- orthorhombic La3LiN (Imma): ML-r²SCAN maximum ρλ over the transport axes 23.9 ×10⁻¹⁶ Ω m²
- monoclinic BeLiN (P21/c), cobalt at the lithium position: ML-HSE (remark: further charges may be stable) (+/0) CTL below the CBM 1.64 eV
- MgGa4FeMo2Se8O6 (Cm): ML-r2SCAN+U energy of the next same-spin conduction band above the lowest conduction band 0.16 eV
- trigonal Ir2O6Sr (P-31m), (0001)-oriented surface: ML-r²SCAN azimuthally averaged tensile surface stress -1.01 N/m
- Mg2Pt3Rh6Au (P4/mmm): ML-r²SCAN vF,rms 3.77 ×10⁵ m/s
- rhombohedral Cr3SiW2 (R-3m): ML-r²SCAN reflectivity at 650 nm 57.7 %
- triclinic La3O12Y5 (P1): ML-r²SCAN T_Debye 417 K
- triclinic AuCuMgZn (P1): ML-r²SCAN imaginary dielectric function ε2 (interband only) at 0.5 eV 82
- tetragonal RbSe2Zn (I-4m2): ML-r2SCAN+rVV10 figure of merit ρ0λ 28.7 ×10⁻¹⁶ Ω m²
- tetragonal Ge4La2Pd3Sn (P-42m): ML-r²SCAN density ρ 8.17 g/cc
- Be4B6O12S (I-43m): ML-r2SCAN shifted to the HSE06 gap n(589 nm) 1.72
- ScNbB4 (P6/mmm): ML-r²SCAN net magnetization 0.000 μ_B/atom
- tetragonal CrRu5SiTa (P4/mmm): ML-r²SCAN maximum on-site magnetic moment 2.19 μB
- rhombohedral Cl4ORb6 (R-3c): ML-r2SCAN+rVV10 transverse sound velocity 1.78 km/s
- ScHfTi2CoPd11 (Amm2): ML-r²SCAN min(E_non-FM) − EFM -4 meV per magnetic atom
- monoclinic Bi6NiRh2 (Cm): ML-r²SCAN net magnetization 0.000 μ_B/atom
- hexagonal MnRb6Te4 (P63mc): ML-r2SCAN+rVV10 n-type DOS effective mass 0.30 m0
- orthorhombic As3CdGaSn (C2221): ML-r2SCAN+rVV10 energy of cohesion 3.07 eV atom⁻¹
- orthorhombic C19H12Sb2O2 (C2221): ML-r2SCAN+rVV10 valence band DOS mass 8.0 m0
- K3Y2ScSe4S2 (Pm), neutral Se vacancy: ML-r²SCAN total magnetic moment difference (cell with one vacancy minus perfect cell) 0.012 μB
- monoclinic Au2Bi2Sr (C2/m): ML-r²SCAN cohesive energy per atom with spin-orbit coupling (SOC) 3.00 eV atom⁻¹
- monoclinic AsIn3Se3 (Cm), 300 K: ML-r2SCAN+rVV10 anharmonic phonon line width in % of frequency (heat-capacity-weighted average) 1.93
- monoclinic CeCsNaS3 (P21/m): ML-r2SCAN with spin–orbit coupling spin-splitting coefficient α for conduction electrons 0.0000 eV Å
- tetragonal Cd4MnTe5 (I-4): ML-r2SCAN+rVV10 cohesive energy per atom with spin-orbit coupling (SOC) 2.46 eV atom⁻¹